Estimated by a model fitted to DFT

* diamond cubic Si (Fd-3m), Pt on Si's site next to interstitial vanadium (V, which isn't a vacancy): surrogate HSE06 (remark: shallow levels aren't counted) transition level ε(2+/+) measured from the VBM 0.04 eV
* 2H-WS2, Ge_W–Hf_W center: ML-predicted HSE06 (remark: shallow levels aren't counted) transition level ε(−/2−) measured from the VBM 0.56 eV
* monoclinic HfO2 (P21/c), W on Hf's site next to interstitial Be: ML-predicted HSE06 complex binding energy for W_Hf^{0} + Be_i^{2+} ⇌ (W_Hf-Be_i)^{2+} (isolated defects minus complex) 0.29 eV
* wurtzite GaN (P63mc), Hf on Ga's site next to interstitial Be: ML-estimated HSE06 complex binding energy for Fermi level at the valence band maximum (isolated defects minus complex) -0.89 eV
* 3C-SiC (#216), Bi–vacancy pair moving on the Si sublattice, charge state +1: estimated r2SCAN migration barrier 6.47 eV
* ZB GaAs, Cu_Ga–K_Ga center: surrogate HSE06 complex binding energy for Fermi level in the middle of the gap (isolated defects minus complex) 0.02 eV
* diamond-cubic Ge (#227), Bi_Ge–V_Ge center: ML-predicted HSE06 complex binding energy for Fermi level at the valence band maximum (isolated defects minus complex) 1.16 eV
* bixbyite Sc2O3 (#206), W–vacancy pair moving on the Sc sublattice, charge state 0: ML-r2SCAN migration barrier 3.35 eV
* ordered Hf0.5Zr0.5O2 (#7), Ga_Hf–Sc_Zr center, an ordered alloy: ML-HSE06 complex binding energy for Ga_Hf^{3-} + Sc_Zr^{-} ⇌ (Ga_Hf-Sc_Zr)^{4-} (isolated defects minus complex) -0.3 eV
* bixbyite In2O3, Hf_In–P_O center: ML-predicted HSE06 complex binding energy for Hf_In^{+} + P_O^{3+} ⇌ (Hf_In-P_O)^{4+} (isolated defects minus complex) -1.17 eV
* alpha-quartz SiO2 (#154), Cr_i–F_i center: estimated HSE06 complex binding energy for Fermi level in the middle of the gap (isolated defects minus complex) 1.58 eV
* alpha-quartz GeO2, Hf_Ge–La_Ge center: ML-estimated HSE06 (remark: shallow levels aren't counted) transition level ε(+/0) measured from the VBM 1.49 eV